- AgMg₃S₄ [Pm3̄m, no. 221]: ML-r2SCAN meta-GGA bulk modulus B 81 GPa
- ordered Ti₀.₅Hf₂.₅N₄ [P4₃32, no. 212], neutral nitrogen vacancy defect, N-rich: ML-r2SCAN meta-GGA ΔEf 3.21 eV
- Y₂Pd₃ [Cmce, no. 64]: ML-r2SCAN meta-GGA E_f -0.87 eV per atom
- ZnSnSb₂ (101) [I4̄2d] contacted by Ni₃Sn₄ (201̄) [C2/m]: ML-r²SCAN+rVV10 with HSE06 band edges (remark: this method failed a lab check) electron injection barrier 0.40 eV
- Cs₂F [P6₃/mmc, no. 194]: ML-r2SCAN meta-GGA bulk modulus B 9.4 GPa
- PtH₂Cl₄ [P1̄, no. 2]: ML-r²SCAN+rVV10 hole eff. mass 2.70 m_e
- Mo (molybdenum), Nb in dilute solid solution: ML-r2SCAN meta-GGA enthalpy of solution from the pure element -0.48 eV
- Ba₃Sc₂O₅Te [P4/mmm, no. 123], (102) surface plane, from the bulk band edges: ML-HSE06 hybrid DFT E_vac − E_VBM 3.40 eV